Estimated by a model fitted to DFT

crystal  theory  remark  work of separation W_sep [J/m2]
Ti2O(01-11) with an YMg(110) overlayer  surrogate r2SCAN+rVV10  -  2.3
Hf3Si2(100) with a Ti(0001) overlayer  surrogate r2SCAN+rVV10  -  4.2
Y3TaO7(100) with a Gd3NbO7(100) overlayer  surrogate r2SCAN+rVV10  -  2.2
Cu3PSe4(110) with a Ta(100) overlayer  surrogate r2SCAN+rVV10  this method failed a lab check: work of separation  3.5
BaGeO3(001) with a NiB(010) overlayer  surrogate r2SCAN+rVV10  this method failed a lab check: work of separation  0.7
AlP(111)B with a Ru(0001) overlayer  surrogate r2SCAN+rVV10  this method failed a lab check: work of separation  3.3
LaCuOSe(101) with a Nb2C(100) overlayer  surrogate r2SCAN+rVV10  this method failed a lab check: work of separation  2
Gd3BiO3(100) with a Ta2B(101) overlayer  surrogate r2SCAN+rVV10  this method failed a lab check: work of separation  2.9
Ag2BaSnS4(100) with a ZrTe(10-11) overlayer  surrogate r2SCAN+rVV10  this method failed a lab check: work of separation  1.6
PdTe(0001) with a Co2Si(101) overlayer  surrogate r2SCAN+rVV10  -  3.3
InSb(100) with a BaHI(001) overlayer  surrogate r2SCAN+rVV10  -  0.4
ZrRh3(110) with a Zr5Ge3(10-10) overlayer  surrogate r2SCAN+rVV10  -  4.9
CoSn(20-21) with a Sm(0001) overlayer  surrogate r2SCAN+rVV10  -  2.9
TiSi2(010) (Fddd) with an Al(111) overlayer  surrogate r2SCAN+rVV10  -  2.5
Hf2Si(101) with a TbTe(100) overlayer  surrogate r2SCAN+rVV10  -  1.6
NbGa3(101) with a Sc5Ge3(10-11) overlayer  surrogate r2SCAN+rVV10  -  3
CaMoO4(001) with a HoHg(100) overlayer  surrogate r2SCAN+rVV10  this method failed a lab check: work of separation  2.8
Mg2Si(111) with a TiO(20-1) overlayer  surrogate r2SCAN+rVV10  this method failed a lab check: work of separation  1.1
Pm-3m NbIr3(111) on Fd-3m Ge(100)  surrogate r2SCAN+rVV10  this method failed a lab check: work of separation  3.1
La(001) on WSi-ended W5Si3(110) (W5Si3 structure)  surrogate r2SCAN+rVV10  this method has passed no lab check, and failed one on pairs that react  3
CaGeN2(001) with a CaSb2O6(10-12) overlayer  surrogate r2SCAN+rVV10  -  2.5
BaGeF6(10-10) with a KI(110) overlayer  surrogate r2SCAN+rVV10  -  0.4
ilmenite-type CaSnO3(01-12) with a hexagonal NbN(10-10) overlayer  surrogate r2SCAN+rVV10  this method failed a lab check: work of separation  1.5
CuAu(101) on Hf-ended SrHfO3(010) (orthorhombic perovskite structure)  surrogate r2SCAN+rVV10  this method failed a lab check: a work of adhesion's change between two substrates  1.1